Cd$_{2}$Ag$_{3}$Sn in R$\bar{3}$m / ML-DFT-r2SCAN / interconnect figure of merit ρλ: 14.7 ×10⁻¹⁶ Ω m²
Be$_{2}$AlPt$_{9}$ in Cmme / ML-DFT-r2SCAN / interconnect figure of merit ρλ: 10.2 ×10⁻¹⁶ Ω m²
VFe$_{4}$Pd$_{3}$ in Fmmm / ML-DFT-r2SCAN / interconnect figure of merit ρλ: 12.9 ×10⁻¹⁶ Ω m²
Ba$_{2}$Ir$_{2}$Cu in Immm / ML-DFT-r2SCAN / interconnect figure of merit ρλ: 21.4 ×10⁻¹⁶ Ω m²